Estimates, from a fitted model

Columns: ML-estimated linear thermal expansion coefficient [×10⁻⁶ K⁻¹]; ML-estimated bulk modulus [GPa]; ML-estimated enthalpy of formation [eV/atom]; ML-estimated average volume per atom [Å³]; ML-estimated Debye temperature θ_D [kelvin]
Na8.7026Li7.7174Si4: 36.3 20.5 -0.17 22.1 345
F-43m TbBiTi: 11.6 72 -0.65 24.6 197
AlSiTi6O4: 10.9 185 -2.13 11.84 597
Si2CS: 7.3 48.8 -0.42 15.54 464
V0.81Mo0.19N1.03: 8.3 298 -1.04 9.05 737
Pb0.62Cd0.38Te (#225): 19.2 36.8 -0.39 32.0 158
Ni5H12C6N10: 20.2 29.9 -0.01 10.05 392
Ti0.98Hf0.02C0.961: 8.2 242 -0.97 10.66 907
Mn2Sb0.97Bi0.03: 31.0 53 -0.10 18.12 222
Ce2CaSe2S2: 12.1 62 -2.36 25.6 260
ErCO3F: 10.2 116 -2.95 11.59 425
Sn2SiSe: 13.8 44.7 -0.23 25.6 209
C2/c KLu(MoS4)2: 18.9 23.9 -0.99 25.0 195
CrF6 (chromium hexafluoride): 31.6 11.2 -2.03 13.44 226
Dy2Si2S7: 8.9 53 -1.53 22.4 288
Ba4.75Mn0.25Nb2O11: 11.5 82 -3.08 16.78 324